Machine-learned estimates follow: all values approximate what the named method would give, and none is a calculation or measurement. Some random noise has been added.

For an overlayer of TiAl(101) on Hf-ended SrHfO3(010) (orthorhombic perovskite structure) with 5.5e14 atoms/cm² of C at the buried interface (remark: this method failed a lab check: a work of adhesion's change between two substrates), we find the ML-estimated r2SCAN+rVV10 relaxed separation energy per unit area to be 1.41 J/m2.
Result for substitutional Te on the Ge site at the boundary between Ge(001) and a film of Lu3Si5 (remark: an idealized interface), ML-estimated r2SCAN level, bulk-to-interface transfer energy (dopant energy at the best interface site minus that in the semiconductor): -2.6 eV.
Our ML-estimated HSE06 estimate of the interstitial trapping energy (energy before capture minus energy after, neutral charge states throughout) for germanium containing an extra Au atom between lattice sites attached to a vacant site bordered by three P in substitutional positions is 4.6 eV.
Evaluating the relaxed work of adhesion for the Al3Sc(111)/C49-type TiSi2(001) interface with 13.4 atoms of Mg per square nanometre (remark: this method has passed no lab check, and failed one on pairs that react) with ML-estimated r2SCAN+rVV10 gives 1.98 J/m².
Question: For an extra Nb atom between lattice sites at the interface of Si(001) with an overlayer of Au2Ga (remark: an idealized interface), what is the interfacial segregation energy in ML-estimated r2SCAN? Answer: -1.95 eV.
For the segregation energy (energy change on moving the dopant from inside the semiconductor to its most stable interface site) for the P-on-Ge substitution at the junction of Er5Si3 and Ge(111) (remark: an idealized interface), the ML-estimated r2SCAN value is about -2.6 eV.
With exchange and correlation described by ML-estimated HSE06, the neutral-interstitial binding energy for germanium containing an extra Zr atom between lattice sites attached to a dopant-vacancy complex of composition S3V is about 2.9 eV.
Going by ML-estimated HSE06, the pair binding energy (neutral charge states, negative if unbound) for an interstitial Mo atom immediately neighbouring Pd on the Si sublattice in Si should be 1.7 eV.
We consider Na occupying one Si site paired with a single Ni interstitial at nearest-neighbour distance in SiGe (F-43m), for which the ML-estimated HSE06 neutral-pair binding energy (positive when the pair is more stable than its separate neutral parts) is about 1.6 eV.
For a system consisting of an interstitial S atom where VSi2 meets Ge(001) (remark: an idealized interface), the ML-estimated r2SCAN segregation energy (minimum dopant energy over interface sites minus its energy within the semiconductor) is -3.1 eV.
ML-estimated r2SCAN+rVV10 puts the relaxed separation work (lower of the values for leaving the impurity on the film or on the substrate) for an overlayer of Ir(111) on baddeleyite-type HfO2(111) with 9.2e14 atoms/cm² of N at the buried interface (remark: this method failed a lab check: a work of adhesion's change between two substrates) at 0.6 J/m².
Within the ML-estimated HSE06 approximation, the binding energy (energy released when two neutral defects form a neutral pair) for Ga substituting for Mo in the first coordination shell of a single H interstitial in bulk 2H-MoS2 takes the value about 1.6 eV.
Density functional theory with ML-estimated HSE06 puts the trap binding energy (last interstitial only, all species neutral, positive if trapped) for the defect in germanium made by adding Al at an interstitial site to a single Ga2V defect at about 4.3 eV.
